At the ML-r2SCAN + SOC level, NaCd2AlF8 in P1 shows a r2SCAN-calculated gap including spin-orbit effects of 4.70 eV.